These calculated values have been blurred a little, so none is exact

When a Ta–La defect pair (Ta_Zr–La_Zr) in monoclinic zirconium oxide in #14 is calculated with approximate HSE06, the pairing energy (energy released on pairing) for La_Zr^- + Ta_Zr^0 ⇌ (La_Zr-Ta_Zr)^- is -0.09 eV.

We ran approximate HSE06 on an In–As defect pair (In_Ge–As_Ge) in diamond-cubic germanium and found that its pairing energy (energy released on pairing) for neutral defects is 1.42 eV.

When a S–Mg defect pair (S_O–Mg_Si) in quartz (silicon dioxide) in #154 is calculated with approximate HSE06, the pairing energy (energy released on pairing) for Mg_Si^- + S_O^0 ⇌ (Mg_Si-S_O)^- is 2.41 eV.

When a vacancy–B defect pair (V_C–B_Si) in 4H-carborundum is calculated with approximate HSE06, the pairing energy (energy released on pairing) for B_Si^- + V_C^0 ⇌ (B_Si-V_C)^- is 0.96 eV.

When a Zr–Ca defect pair (Zr_Al–Ca_Al) in wurtzite aluminium nitride in #186 is calculated with approximate HSE06, the pairing energy (energy released on pairing) for Ca_Al^+ + Zr_Al^+ ⇌ (Ca_Al-Zr_Al)^2+ is -0.17 eV.

When a vacancy–F defect pair (V_O–F_O) in bixbyite yttrium(III) oxide is calculated with approximate HSE06, the pairing energy (energy released on pairing) for n-type limit, E_F = E_c is -0.15 eV.

When a vacancy–Si defect pair (V_Zr–Si_Hf) in hafnium zirconate in #7 (ordered alloy phase) is calculated with approximate HSE06 (remark: the host may rearrange around Si_Hf–v_Zr(-1); Si_Hf–v_Zr can rearrange into a lower defect; the host may rearrange around v_Zr(-1); v_Zr can rearrange into a lower defect), the pairing energy (energy released on pairing) for Si_Hf^0 + V_Zr^- ⇌ (Si_Hf-V_Zr)^- is 1.22 eV.

When Nb on W's site next to a vacancy of W in 2H-WS2 in P63/mmc is calculated with approximate HSE06, the pairing energy (energy released on pairing) for neutral defects is 0.02 eV.

When a vacancy–F defect pair (V_Ge–F_O) in rutile germanium oxide is calculated with approximate HSE06 (remark: the host may rearrange around F_O–v_Ge(0); F_O–v_Ge can rearrange into a lower defect; the host may rearrange around v_Ge(-1); v_Ge can rearrange into a lower defect), the pairing energy (energy released on pairing) for F_O^+ + V_Ge^- ⇌ (F_O-V_Ge)^0 is 1.8 eV.

When a H–N defect pair (H_i–N_B) in h-boron nitride in #194 is calculated with approximate HSE06 (remark: the host may rearrange around N_B–H_i(-1)), the pairing energy (energy released on pairing) for N_B^0 + H_i^- ⇌ (N_B-H_i)^- is 1.19 eV.

When an O–In defect pair (O_N–In_Ga) in wurtzite gallium(III) nitride in #186 is calculated with approximate HSE06, the pairing energy (energy released on pairing) for p-type limit, E_F = E_v is 0.33 eV.

We ran approximate HSE06 on a vacancy–N defect pair (V_Se–N_Se) in cubic zinc(II) selenide and found that its pairing energy (energy released on pairing) for E_F = E_v + E_g/2 is 1.21 eV.

When Al on Ti's site next to F on O's site in tetragonal SrTiO3 in I4/mcm is calculated with approximate HSE06 (remark: sensitive to the host's soft mode; the perfect host can distort, which the reference lacks), the pairing energy (energy released on pairing) for neutral defects is 3.39 eV.

We ran approximate HSE06 on a H–Y defect pair (H_i–Y_Ca) in α-calcium difluoride and found that its pairing energy (energy released on pairing) for neutral defects is 4.04 eV.

We ran approximate HSE06 on a vacancy–Li defect pair (V_O–Li_Mg) in magnesia in #225 and found that its pairing energy (energy released on pairing) for Li_Mg^- + V_O^2+ ⇌ (Li_Mg-V_O)^+ is 1.29 eV.

When a Ti–Ga defect pair (Ti_Al–Ga_Al) in alpha-aluminium oxide is calculated with approximate HSE06, the pairing energy (energy released on pairing) for Ga_Al^0 + Ti_Al^+ ⇌ (Ga_Al-Ti_Al)^+ is 0.04 eV.

When an O–F defect pair (O_i–F_i) in zinc-blende SiGe (ordered alloy phase) is calculated with approximate HSE06 (remark: F_i can rearrange into a lower defect), the pairing energy (energy released on pairing) for n-type limit, E_F = E_c is 0.29 eV.

When a S–Mg defect pair (S_O–Mg_Ga) in beta-gallia in #12 is calculated with approximate HSE06, the pairing energy (energy released on pairing) for Mg_Ga^- + S_O^0 ⇌ (Mg_Ga-S_O)^- is 0.1 eV.

When La on Hf's site next to Zr on Hf's site in monoclinic HfO2 in P21/c is calculated with approximate HSE06, the pairing energy (energy released on pairing) for La_Hf^0 + Zr_Hf^0 ⇌ (La_Hf-Zr_Hf)^0 is -0.26 eV.

When Mg on In's site next to Mg on In's site in zinc-blende InP in F-43m is calculated with approximate HSE06, the pairing energy (energy released on pairing) for Mg_In^- + Mg_In^- ⇌ (Mg_In-Mg_In)^2- is -0.57 eV.

We ran approximate HSE06 on a H–Ga defect pair (H_i–Ga_As) in ZB gallium(III) arsenide and found that its pairing energy (energy released on pairing) for neutral defects is 2.2 eV.

We ran approximate HSE06 on a vacancy–Hf defect pair (V_In–Hf_In) in indium gallium zinc oxide in #10 (ordered alloy phase) (remark: the host may rearrange around Hf_In–v_In(+1); Hf_In–v_In can rearrange into a lower defect; the host may rearrange around v_In(0)) and found that its pairing energy (energy released on pairing) for p-type limit, E_F = E_v is 0.55 eV.

When a copper divacancy (V_Cu–V_Cu) in dicopper oxide in #224 is calculated with approximate HSE06 (remark: the host may rearrange around v_Cu–v_Cu(-1)), the pairing energy (energy released on pairing) for E_F = E_v + E_g/2 is -0.79 eV.

When a Fe–Ge defect pair (Fe_i–Ge_Si) in diamond cubic elemental silicon is calculated with approximate HSE06, the pairing energy (energy released on pairing) for Ge_Si^0 + Fe_i^0 ⇌ (Ge_Si-Fe_i)^0 is -0.17 eV.